Surrogate-model predictions for materials that may not exist (not simulated directly)

## tetragonal Hf₁₃B₁₀O₂ (space group I4/m, #87)
ML-r2SCAN results
shear modulus: 150 GPa

## hafnium nitride (100)/1L WSi₂N₄ contact
ML-r2SCAN+rVV10 with HSE06 band edges results
remark: this method failed a lab check
electron barrier: -0.02 eV